Estimated by a model fitted to DFT

Crystal	Method	Work of separation per unit area [J/m^2]
CaS(100) (Fm-3m)/Y2Si2O7(110) (C2/m)	ML-predicted r2SCAN+rVV10	0.82